# Values estimated by a neural network for real and hypothetical materials (not simulated directly)

We ran ML-r2SCAN meta-GGA on V_B⁰ in BCa₂ClN₂ in Pnma (B-rich) and found that its formation energy is 5.20 eV. We ran ML-r2SCAN meta-GGA on amorphous Al57Zn30Te13 oxide (remark: a learned potential made the glass) and found that its static dielectric constant is 10.6. When a VN(100) contact to 1L-PtS₂ is calculated with ML-r2SCAN+rVV10 with HSE06 band edges (remark: this method failed a lab check), the electron barrier is 0.65 eV. When a Tl(0001) contact to 1L-MoSe₂ is calculated with ML-r2SCAN+rVV10, the unrelaxed work of separation is 0.48 J/m². When amorphous TiO2–Al2O3–ZrO2 (70.2 mol% TiO2, 17 mol% Al2O3, 12.9 mol% ZrO2) is calculated with ML-r2SCAN+rVV10 (remark: a learned potential made the glass), the density is 3.96 g/cm³. We ran ML-r2SCAN with HSE06's shift on glassy Sn₃₃Ti₂₂Ge₉Te₃₆ (remark: a learned potential made the glass; this method failed a lab check) and found that its predicted Tauc gap is 0.92 eV. We ran ML-r2SCAN+rVV10 on Al₂F₄Se in P2/m and found that its hole mass is 0.88 m_e. We ran ML-r2SCAN meta-GGA on the (110) surface of PdSn7W8O32 in C2 and found that its surface energy is 0.40 J/m2. We ran ML-r2SCAN+rVV10 with HSE06 band edges on monolayer HfSe2 on HfTe2 (remark: this method failed a lab check) and found that its electron barrier is 0.26 eV. When GeNa₂O₉Si₃ in R3 (at 300 K) is calculated with ML-r2SCAN meta-GGA, the isotopically pure lattice thermal conductivity is 3.4 W/(m K). When LaZn(100) on an Y₃GaO₆(110) substrate, fit 2 is calculated with ML-r2SCAN+rVV10 (remark: this method failed a lab check), the work of separation is 1.46 J/m². When glassy (La₂O₃)₀.₃₉(Ta₂O₅)₀.₃₀₅(CaO)₀.₃₀₅ is calculated with ML-r2SCAN with HSE06's shift (remark: a learned potential made the glass; this method failed a lab check), the predicted Tauc gap is 5.18 eV. We ran ML-r2SCAN meta-GGA on N₂NaP in I4̄2d and found that its electron effective mass is 0.70 m_e. We ran ML-r2SCAN meta-GGA on OZn₂ in I4̄m2 and found that its formation energy is -0.92 eV/atom. We ran ML-r2SCAN meta-GGA on a dilute Ba impurity in Y in I4₁/amd and found that its heat of solution from its element is 0.96 eV. When C16H12B2NiO5 in Pna21 is calculated with ML-r2SCAN+rVV10, the bulk modulus is 16.7 GPa.